Estimates, from a fitted model

For each compound: ML-estimated elastic constant C44 [GPa]; ML-estimated total thermal conductivity [W/(m K)]; ML-estimated Hill shear modulus [gigapascals]; ML-estimated atomic volume [Å³]; ML-estimated bulk modulus [GPa]
SrCl₂O₆ | 12.4 1.69 12 15.37 28.5
CdO0.04Cl1.96 | 8.2 1.64 11 24.8 24.1
GaNaS₂ | 21.4 3.50 15 22.3 36.0
Tl₄S₅ | 9.3 0.56 9 26.2 23.5
Ni₀.₀₅Pd₀.₉₅H | 62 31.9 41 8.43 158
F2 | 1.66 2.33 3.5 15.15 4.01
ReI4 (space group Pa-3) | 8.6 0.95 7.8 36.9 14.1